## KSc2Se4ClO14 [P21/c]
ML-r2SCANh results
electronic permittivity: 2.83

## BaSiB2Se6 [P1]
ML-DFT (r2SCAN) results
electronic permittivity by r2SCAN: 6.41

## K3BN2 [C2/c]
ML-r2SCAN and r2SCAN+rVV10 results
electronic permittivity: 3.08

## Ba3VSi2O8 [P-3m1]
ML-hybrid DFT (HSE06) results
electronic permittivity: 3.43

## LiMnMoF7 (lithium manganese molybdenum fluoride) [P-4m2]
ML-r2SCAN+U and HSE06 results
electronic permittivity: 2.27

## TcGaInCd11SrAs26 [P6_3mc]
ML-r2SCANh results
electronic permittivity: 11.6

## Cs2Ge2S3 [R-3m]
ML-hybrid DFT (HSE06) results
electronic permittivity: 4.75

## PdCaSeO6 [P312]
ML-DFT (r2SCAN) results
electronic permittivity: 4.98